Neural-network predictions for materials that may not exist (not simulated directly).

We ran an ML model of the study of adsorption in HSE06 (starting from r2SCAN's structures) on a (0001)-oriented surface of Y2MgCo9 in R3m and found that its adsorption energy of S by HSE06 is -2.8 eV. When a (0 0 1)-oriented surface of CuMnTe4 in P2_1/c is calculated with ML-BEEF-vdW, on RPBE's structures, the adsorption energy of OH by BEEF-vdW is 0.8 eV. When a (0 0 1)-oriented surface of Ag3Ge2SbRh2S10 in P2_1/c is calculated with an ML model of the study of adsorption in HSE06+D4 (starting from r2SCAN's structures), the adsorption energy of CO by HSE06+D4 is -0.7 eV. When a (0001)-oriented surface of YCu2As2 in P6_3/mmc is calculated with an ML model of the study of adsorption in HSE06 (starting from r2SCAN's structures), the adsorption energy of C by HSE06 is 4.1 eV. We ran an ML model of the study of adsorption in HSE06 (starting from r2SCAN's structures) on a (1 -1 0)-oriented surface of In17PaMo2TcO36 in P1 and found that its adsorption energy of C by HSE06 is 3.9 eV. When a (1 1 0)-oriented surface of LiRh2Bi in Fm-3m is calculated with an ML model of the study of adsorption in HSE06+D4 (starting from r2SCAN's structures), the adsorption energy of H by HSE06+D4 is -1.1 eV. We ran ML-RPBE on the (010) surface of Sc4Ru3Cu in Fdd2 and found that its adsorption energy of O by RPBE is -2.1 eV. When a (1 0 3)-oriented surface of LaRh2P2 in I4/mmm is calculated with ML-r²SCAN, the adsorption energy of CH3 by r2SCAN is 0.6 eV.